Estimated by a model fitted to DFT

compound & functional & remark & ideal work of separation (W$_{sep}$) [J m-2] \\
\hline
TaO$_{2}$(101)/LaNi$_{2}$(111) interface & ML-estimated r²SCAN+rVV10 & - & 1.8 \\
Pm-3m TmIn3(100) on I4/mmm In(101) & ML-estimated r²SCAN+rVV10 & - & 1.5 \\
Fd-3m ZrW2(110) on Pnma YAlO3(100) & ML-estimated r²SCAN+rVV10 & this method failed a lab check: work of separation & 2.5 \\
TaSi$_{2}$(10$\bar{1}$0)/NaCl(100) interface & ML-estimated r²SCAN+rVV10 & this method failed a lab check: work of separation & 0.7 \\
Y$_{2}$BiO$_{2}$(103)/CoGa(110) interface & ML-estimated r²SCAN+rVV10 & - & 1.5 \\
Cmcm ScGe2(010) on I41/a SrMoO4(001) & ML-estimated r²SCAN+rVV10 & this method failed a lab check: work of separation & 1.5 \\
Hf$_{5}$Si$_{3}$(0001)/ZnSe(111)A interface & ML-estimated r²SCAN+rVV10 & this method failed a lab check: work of separation & 2.5 \\
SrTl(110)/Ca$_{3}$SnO(110) interface & ML-estimated r²SCAN+rVV10 & this method failed a lab check: work of separation & 0.8 \\